Machine-learning estimates, not calculations

P6̄m2 WN(101̄0)/Pnnm NiSb₂(101) stack by ML-estimated r²SCAN+rVV10 → work of separation W_sep 0.82 J m-2
P4/nmm LaOBr(001)/P2₁/c Ag₂SiS₃(001) stack by ML-estimated r²SCAN+rVV10 → work of separation W_sep 0.22 J m-2
Cmcm V₂B₃(010)/I4̄ ZnIn₂Te₄(100) stack by ML-estimated r²SCAN+rVV10 (remark: this method failed a lab check: work of separation) → work of separation W_sep 1.74 J m-2
F4̄3m LuNiSb(110)/F4̄3m ZrCoBi(110) stack by ML-estimated r²SCAN+rVV10 → work of separation W_sep 3.48 J m-2
Pm3̄m Ba₃SnO(111)/P4/mmm TaRu(101) stack by ML-estimated r²SCAN+rVV10 → work of separation W_sep 2.19 J m-2
Pm3̄m HfRu(110)/C2 Ni₅Ge₃(100) stack by ML-estimated r²SCAN+rVV10 → work of separation W_sep 4.03 J m-2
Fm3̄m PrH₂(110)/P6̄m2 WC(101̄1) stack by ML-estimated r²SCAN+rVV10 → work of separation W_sep 2.75 J m-2
R-3m Bi3Se4(0001) on P6222 TaGe2(10-11) by ML-estimated r²SCAN+rVV10 → work of separation W_sep 1.07 J m-2
P1̄ HfZrO₄(001) [baddeleyite (001)]/P4/nmm WO₃(001) stack by ML-estimated r²SCAN+rVV10 → work of separation W_sep 1.35 J m-2
R3̄ ZnPdF₆(0001)/Pnma PbBr₂(001) stack by ML-estimated r²SCAN+rVV10 → work of separation W_sep 0.81 J m-2
R3m NiS(022̄1)/P4̄m2 AlInAs₂(100) [zincblende (110)] stack by ML-estimated r²SCAN+rVV10 (remark: this method failed a lab check: work of separation) → work of separation W_sep 0.95 J m-2
Fm3̄m Co(110)/Pa3̄ PtAs₂(110) stack by ML-estimated r²SCAN+rVV10 (remark: this method failed a lab check: work of separation) → work of separation W_sep 2.89 J m-2
Pnnm In₄Se₃(010)/Pm3̄m RbAu(100) stack by ML-estimated r²SCAN+rVV10 → work of separation W_sep 0.46 J m-2
P6₃/mmc Zr(0001)/P3̄m1 La₂O₂Se(0001) stack by ML-estimated r²SCAN+rVV10 (remark: this method failed a lab check: work of separation) → work of separation W_sep 1.73 J m-2
Fm3̄m HgPo(110)/Fm3̄m NaI(100) stack by ML-estimated r²SCAN+rVV10 (remark: this method failed a lab check: work of separation) → work of separation W_sep 0.25 J m-2
Pm3̄m VRh₃(110)/Fm3̄m MnSe(100) stack by ML-estimated r²SCAN+rVV10 (remark: this method failed a lab check: work of separation) → work of separation W_sep 2.49 J m-2
Pmmn Cu₃Al(100)/P6/mmm LaZn₅(112̄1) stack by ML-estimated r²SCAN+rVV10 → work of separation W_sep 2.74 J m-2
P6₃/mmc Zn(101̄0)/R3̄m Bi(011̄2) stack by ML-estimated r²SCAN+rVV10 → work of separation W_sep 0.94 J m-2
Pm3̄m LaPb₃(111)/Fm3̄m Mg₂Si(111) stack by ML-estimated r²SCAN+rVV10 (remark: this method failed a lab check: work of separation) → work of separation W_sep 0.84 J m-2
Fm-3m SrS(100) on R-3m Ca2PI(0001) by ML-estimated r²SCAN+rVV10 → work of separation W_sep 0.18 J m-2
I4/mmm Pt2Si(100) on Fm-3m VN(100) by ML-estimated r²SCAN+rVV10 → work of separation W_sep 1.79 J m-2
Pm3̄m ZrRh₃(100)/Fm3̄m Cu(110) stack by ML-estimated r²SCAN+rVV10 → work of separation W_sep 3.58 J m-2
N-ended ε-Fe2N-type Ta₂N(112̄1) with a Pt(111) overlayer by ML-estimated r²SCAN+rVV10 (remark: this method has passed no lab check, and failed one on pairs that react) → work of separation W_sep 3.11 J m-2
Pmmn TaNi3(010) on P63/mmc TiSe(10-10) by ML-estimated r²SCAN+rVV10 → work of separation W_sep 3.03 J m-2